Calculated results with some random noise added

Compound & Space group & Case & Functional & Remark & Result \\
\hline
4H-SiC & P63mc, no. 186 & Ti_Si–S_C center & approximate HSE06 & - & transition level above valence band (+2/+1) 1.64 eV \\
monoclinic ZrO2 & P21/c, no. 14 & Hf_Zr–Ca_Zr center & approximate HSE06 & the host may rearrange around Ca_Zr–Hf_Zr(0); the host may rearrange around Ca_Zr(0) & binding energy (positive if they attract) (Ca_Zr(0) + Hf_Zr(0) → Ca_Zr–Hf_Zr(0)) 0.04 eV \\
alpha-Al2O3 & R-3c, no. 167 & Cu_i–C_O center & approximate HSE06 & a level of C_O–Cu_i may be missing & transition level above valence band (+1/0) 3.35 eV \\
orthorhombic Hf1 O2 & Pca21, no. 29 & Y_Hf–Ta_Hf center & approximate HSE06 & - & binding energy (positive if they attract) (Ta_Hf(0) + Y_Hf(-1) → Ta_Hf–Y_Hf(-1)) 0.39 eV \\
low quartz (SiO2) & - & Zr_Si–F_O center & approximate HSE06 & - & binding energy (positive if they attract) (F_O(-1) + Zr_Si(0) → F_O–Zr_Si(-1)) 0.54 eV \\
ordered ferroelectric HfZrO4 & - & interstitial Mn (Mn_i) diffusion, +3 charge state, unpaired electrons: 4 & approximate r2SCAN & - & migration barrier (along [1 0 0]) 2.21 eV \\
wurtzite AlN & P63mc & Ca on Al's site next to Li on Al's site & approximate HSE06 & the host may rearrange around Ca_Al–Li_Al(+2) & binding energy (positive if they attract) (Fermi level at the valence band's top) 0.93 eV \\